Surrogate-model predictions for known or invented materials (not first-principles results)

At the ML-r2SCAN level, the crystalline ReW/HfO₂ interface (remark: a learned potential made the glass) shows an unrelaxed work of separation of 2.8 J/m2.